Neural-network predictions for real and hypothetical materials (not first-principles results).

Task: estimate the ML-r2SCAN meta-GGA result for the (201) surface of Rb2OsO5 (Pnma).
Answer: E_vac − E_VBM 5.12 eV

Q: What does ML-r²SCAN+rVV10 give for the (11-20) ordered Mg0.2Zn0.8Se surface (R3m)?
A: The E_vac − E_VBM is 6.09 eV.